Properties predicted by machine learning for materials that may not exist (not first-principles results).

ML-r2SCAN with spin–orbit coupling predicts that Ca4CsAs3 (P4/mmm, No. 123) has a valence spin splitting coefficient α of 0.0000 eV Å.

ML-r2SCAN with spin–orbit coupling gives Ga2Te3 (Cc, No. 9) a valence spin splitting coefficient α of 0.3054 eV Å.

ML-r2SCAN with spin–orbit coupling predicts that In2CaO4 (P1, No. 1) has a valence spin splitting coefficient α of 0.0829 eV Å.

ML-r2SCAN with spin–orbit coupling gives CaNa3K3Br8 (R-3m, No. 166) a valence spin splitting coefficient α of 0.0000 eV Å.